Values estimated by a neural network for real and hypothetical materials

According to ML-r2SCAN with HSE06 band edges, a La dopant on a Ba site (La_Ba) in BaSi7P10 [P1] (in the growth that favours it most) (remark: further charges may be stable) has a formation energy with Fermi level at valence band top (charge +1) of -0.39 eV. According to ML-r2SCAN meta-GGA, SnNbCl6 [R-3] has an estimated gap slope with log volume of 0.57 eV.